Estimates, from a fitted model

# ML-estimated formation energy [eV per atom]; ML-estimated Debye temperature [K]; ML-estimated room-temperature thermal conductivity [W/(m K)]; ML-estimated bulk modulus K [GPa]; ML-estimated T_m [K]
ZrFe: -0.19 391 45.9 140 1800
Rh2Sc3: -0.82 282 19.6 120 1600
Ba2Ca: -0.05 132 18.6 11 970
LuPt2 (Fd-3m): -1.00 247 10.9 200 2400
CuTeC: 0.37 220 4.33 44 940
SbI: -0.20 125 0.92 17 590
TiP4: -0.57 534 6.2 100 1200
Ho3RbH10: -0.55 355 3.37 47 1200
Rb2GeCl6: -1.66 166 0.91 13 730
I4K2Pd: -1.09 119 0.88 11 710
Be0.18Mg0.82O: -3.11 925 15.6 170 2500
TlNa5O4: -1.40 340 3.32 53 1200
FeSeO4: -1.18 369 3.57 55 960
SnNb2Cl12: -1.31 168 0.70 14 510
LuTe2: -1.20 197 18.9 61 1600
NdYbLi2Cs2F10: -3.71 259 1.38 37 1200
MgSn5H7C11N7: 0.10 244 2.35 18 650
CaTiS3: -1.80 369 1.00 71 1400
InErO3: -2.95 406 9.5 170 2300
FeAlCaF7 (P2/c): -3.53 469 2.15 80 1200
BiS0.7Se0.3I: -0.39 133 0.61 24 800
Rb2CeNaCl6: -2.44 194 0.82 20 980
PtHf2: -0.89 229 12.5 170 2300
NiPr2Cs4O8: -2.21 212 0.94 47 1200